A fitted model's guesses for known or invented materials (not simulated directly)

At the ML-r2SCAN+D3 level, a-Si30S70 (remark: a learned potential made the glass) shows a ΔE_form of -0.6 eV atom⁻¹.
According to ML-r2SCAN+D3, a-As35Si20S45 (remark: a learned potential made the glass) has a ΔE_form of -0.3 eV atom⁻¹.
According to ML-r2SCAN+D3, a-Ge25Ga11S49Se15 (remark: a learned potential made the glass) has a ΔE_form of -0.4 eV atom⁻¹.
According to ML-r2SCAN+D3, amorphous As36Ga19Ge6Te23S16 (remark: a learned potential made the glass) has a ΔE_form of -0.2 eV atom⁻¹.